Calculated results with some random noise added

approximate HSE06 gives Ge at an Y site in bixbyite Y2O3 a transition level below conduction band (+1/-1) of 1.94 eV.
approximate HSE06 predicts that Lu on the Hf site paired with a N atom occupying an O site in monoclinic HfO2 (remark: the host may rearrange around Lu_Hf–N_O(+2); the host may rearrange around Lu_Hf–N_O(+1)) has a +2/+1 transition level relative to the CBM (downward) of 3.94 eV.
approximate HSE06 predicts that the Ga_Zr-Y_Zr complex in monoclinic ZrO2 (remark: the host may rearrange around Ga_Zr–Y_Zr(0)) has a transition level below conduction band (0/-2) of 4.27 eV.
approximate HSE06 gives substitutional N on the O site in the first coordination shell of Hf at a site normally held by Ge in α-quartz GeO2 a distance of the +1/0 level below the conduction band of 2.66 eV.
approximate HSE06 gives a single N atom replacing O directly beside the Sn_Ga substitutional defect in InGaZnO4 (P2/m) (an ordered alloy) a charge transition level (+1/0) below the conduction band minimum of 2.07 eV.
approximate HSE06 gives the B_Si-La_Hf complex in HfSiO4 (I41/amd) (remark: the host may rearrange around B_Si–La_Hf(+1)) an energy of the +1/0 transition below the conduction band bottom of 7.09 eV.
approximate HSE06 gives a complex of N replacing an O atom and a vacancy on the O site in Si2N2O (Cmc21) a CBM-referenced depth of ε(+1/0) of 4.49 eV.
approximate HSE06 predicts that the Sn_Ga-V_Ga complex in wurtzite GaN (P63mc) has a 0/-1 level below the conduction band minimum of 2.32 eV.
approximate HSE06 gives In on Sn's site in rutile SnO2 a 0/-1 level below the conduction band minimum of 2.39 eV.
approximate HSE06 predicts that a single N atom replacing P as a nearest neighbour of the Sn-on-In substitution in zinc-blende InP has a distance of the +1/0 level below the conduction band of 0.31 eV.
approximate HSE06 gives a nearest-neighbor pair of lithium in place of one gallium atom and iron on the gallium site in β-Ga2O3 an energy of the 0/-1 transition below the conduction band bottom of 3.29 eV.